Learned estimates of DFT results for known or invented materials (not simulated directly)

At the ML-HSE06 + SOC level, an In0.25Ga0.75As0.125Sb0.875/GaSb heterostructure (substrate: GaAs(001)) (remark: this method failed a lab check) shows a valence band offset (first layer relative to the second layer) of 0.01 eV.

According to ML-HSE06 + SOC, an AlN/In0.25Al0.625Ga0.125N heterostructure (substrate: AlN(0001)) (remark: this method failed a lab check) has a valence band offset (first layer relative to the second layer) of -0.73 eV.